Neural-network predictions for materials that may not exist (not first-principles results).

| compound | symmetry | system | theory | remark | result |
|---|---|---|---|---|---|
| indium gallium aluminum oxide InGa$_2$AlO$_6$ | C2/c, monoclinic | (110) surface plane, from the bulk band edges | ML-r2SCAN | - | ionization energy 7.16 eV |
| ErCoAl$_3$ intermetallic | I4/m, tetragonal | - | ML-r2SCAN | - | enthalpy of formation -0.49 eV atom⁻¹ |
| AlAsSe$_3$S | P1, triclinic | - | ML-r2SCAN+rVV10 | - | shear modulus G 14.8 GPa |
| YIr on top of ZnO (10$\bar{1}$0) | - | - | ML-r2SCAN with HSE06 band edges | this method failed a lab check | φ$_{Bn}$ -0.25 eV |
| Li$_2$VSbMoO$_6$F$_3$ | C2/m, monoclinic | - | ML-HSE06 | - | enthalpy of formation -2.32 eV atom⁻¹ |
| Cu$_3$Au (111)/SrO-terminated SrTiO$_3$ (001) (cubic perovskite type) interface | - | - | ML-r2SCAN+rVV10 with HSE06 band edges | - | φ$_{Bn}$ 1.33 eV |
| F-43m AlP(100) on Pnma K2SO4(100), fit 2 | - | - | ML-r2SCAN+rVV10 | this method failed a lab check | ideal work of separation 0.68 J/m² |
| Ho$_3$SCr$_2$Ru$_{12}$(201) | C2/m, monoclinic | - | ML-r2SCAN | - | surface energy γ 2.13 J/m² |
| B$_{13}$C$_2$ (01$\bar{1}$5)/PtSn (10$\bar{1}$0) | - | - | ML-r2SCAN+rVV10 | this method failed a lab check | ideal work of separation 2.43 J/m² |
| calcium mercury tin phosphide CaHgSn$_2$P$_4$ | I$\bar{4}$, tetragonal | point defect Ca$_{Sn}$, defect formation energy minimized over growth conditions | ML-r2SCAN+rVV10 with HSE06 band edges | further charges may be stable | formation energy (E$_F$ = E$_g$/2) 2.38 eV |
| largely disordered Zr$_3$Tc/a-Al$_2$O$_3$ gate stack, with 4.5 O/nm² at the interface | - | - | ML-r2SCAN | a learned potential made the glass | work of separation W$_{sep}$ without relaxation 3.13 J/m² |
| Pd (001)/SrHfO$_3$ (001) (orthorhombic perovskite type) interface | - | - | ML-r2SCAN+rVV10 with HSE06 band edges | - | φ$_{Bn}$ 2.69 eV |
| rubidium manganese phosphide RbMnP | P4/nmm, tetragonal | - | ML-r2SCAN+rVV10 and HSE06 | - | static ε$_r$ 9.4 |
| strontium zirconium oxide Sr$_2$ZrO$_4$ | Pbam, orthorhombic | point defect Zr$_{i}$ | ML-r2SCAN with HSE06 band edges | further charges may be stable | trap level E$_t$ − E$_v$ (+1/0) 4.79 eV |
| a-ZnAlSiO$_x$N$_y$ (Zn:Al:Si = 57:34:9, O:N = 59:41) | - | - | ML-r2SCAN with HSE06's shift | a learned potential made the glass; this method failed a lab check | predicted Tauc gap 2.89 eV |
| zirconium copper silicide ZrCu$_4$Si$_3$ | P4/mmm, tetragonal | - | ML-r2SCAN | - | predicted bandgap 0.00 eV |